Estimates, from a fitted model

For each compound: ML-estimated bulk modulus B [GPa]; ML-estimated volume per atom V₀ [Å³]
Y6OsSb2 is 68, 27
Rb0.2826Li1.6014Ni0.0384O is 54, 11.2
BaVF7 is 40.4, 14.2
BaTe0.9Se0.1 is 33.5, 41
Si4Ni15 is 207, 10.8
Si3Ni5 is 189, 11.3
Ca3ReSe5Cl2 (Pnma) is 36.9, 25
Mn2.94Ge0.97H0.03 is 68, 13.3